Estimates for ideal, clean interfaces

| Formula | Theory | Work of separation [J/m²] |
|---|---|---|
| SrHg(110) grown on hexagonal Co(10-10) | ML-predicted r2SCAN+rVV10 | 2.4 |
| P4/mbm Ta3B2(110) on I4/mmm Gd2BiO2(103) | ML-predicted r2SCAN+rVV10 | 2.7 |